A fitted model's guesses (not calculations)

Pm-3m Ba3SnO(100) on P41212 SiO2(001) by ML-r2SCAN+rVV10 with HSE06 band edges (remark: this method failed a lab check) => electron barrier 1.9 eV